formula & symmetry & case & method & result \\
\hline
BeTe (10$\bar{1}$0) & R3m, no. 160 & - & ML-RPBE & N adsorption energy (RPBE) 1.34 eV \\
NbNi2Si3 & I4/mmm & (114) surface & ML-RPBE & H adsorption energy (RPBE) -0.60 eV \\
Sc$_2$MoC$_3$ (2 0 $\bar{1}$) & C2/m, no. 12 & - & ML-RPBE & H adsorption energy (RPBE) -0.68 eV \\
Ba$_2$ZnAl$_4$Ge$_3$ (1 1 2) & P$\bar{4}$m2, no. 115 & - & ML-RPBE & O adsorption energy (RPBE) -1.70 eV \\
Pd$_8$Ga$_2$As (1 1 1) & C2/m, no. 12 & - & ML-RPBE & H adsorption energy (RPBE) -0.21 eV \\
SmMo$_2$SbO$_9$ (3 1 0) & C2/c, no. 15 & - & ML-RPBE & E$_{ads}$ of CO (RPBE) -0.23 eV \\
CaIn$_2$Sb$_2$ (01$\bar{1}$5) & R$\bar{3}$m, no. 166 & - & ML-RPBE & H adsorption energy (RPBE) 0.28 eV \\
AgAl$_5$S$_8$ (01$\bar{1}$2) & R$\bar{3}$m, no. 166 & - & an ML model of the study of adsorption in HSE06 (starting from r²SCAN's structures) & HSE06 ΔE$_{ads}$(F) 0.06 eV \\
CuCoS$_4$ (0 1 0) & P2$_1$/c, no. 14 & - & ML-r²SCAN & H adsorption energy (r2SCAN) 0.11 eV \\
Sc$_2$Ru$_2$Ga (2 0 1) & P4/mbm, no. 127 & - & ML-RPBE & H adsorption energy (RPBE) -0.82 eV \\
Cu$_2$Si (10$\bar{1}$0) & P$\bar{6}$2m, no. 189 & - & ML-r²SCAN & H adsorption energy (r2SCAN) -0.28 eV \\
NaAl3TeSe2S4 & P-1 & (101) surface & an ML model of the study of adsorption in HSE06+D4 (starting from r²SCAN+rVV10's structures) & ΔE$_{ads}$ of O (HSE06-D4) 0.87 eV \\
Ba$_2$IrGaN (1 0 0) & P4/mmm, no. 123 & - & an ML model of the study of adsorption in HSE06 (starting from r²SCAN's structures) & HSE06 ΔE$_{ads}$(H) -0.55 eV \\
SiPd (0 0 1) & Pma2, no. 28 & - & ML-r²SCAN & Cl adsorption energy (r2SCAN) -1.43 eV \\
Ta$_2$NbIn (0 0 1) & P4/nmm, no. 129 & - & ML-RPBE & H adsorption energy (RPBE) 0.30 eV \\
Y$_2$TaIn$_5$Co$_2$Mo (0 0 1) & C2/m, no. 12 & - & ML-RPBE & H adsorption energy (RPBE) -0.36 eV \\